Throughout this document, values are a machine-learned model's estimates of what the named functional would produce, not calculations or measurements. Some random noise has been added.

The surrogate HSE06 data give the interstitial detachment energy (cost of moving the added interstitial far from the cluster, all species neutral) for the dopant-decorated vacancy Ge3V in silicon after capturing the Nb_i defect as 2.7 eV.
The surrogate r2SCAN data give the interfacial dopant segregation energy for an interstitial Zn atom at the interface that SiGe(001) forms with amorphous Nb0.9Ti0.1O2.45 (remark: an idealized interface; a learned potential made the glass) as -2.2 eV.
System: Al-ended Nb2AlC(0001) (211 MAX structure) covered first with H at 1/3 monolayer coverage and then with Au(001) (remark: not checked against measurements); functional: surrogate r2SCAN; relaxed separation energy per unit area: about 2.19 J/m2.
With surrogate HSE06, the interstitial detachment energy (cost of moving the added interstitial far from the cluster, all species neutral) for the defect in germanium made by adding H at an interstitial site to a vacancy whose nearest neighbours include four Si is 2.0 eV.
Method: surrogate r2SCAN; property: bulk-to-interface transfer energy (dopant energy at the best interface site minus that in the semiconductor); structure: Si occupying one Ge site at the interface of Ge(001) with an overlayer of ZrSi (remark: an idealized interface); value: about 0.04 eV.
